Estimates for ideal, clean interfaces

| Formula | Theory | Work of separation [J/m²] |
|---|---|---|
| P63/mmc AuSn(10-10)/C2/m Ta2Te3(20-1) | estimated r2SCAN+rVV10 | 0.5 |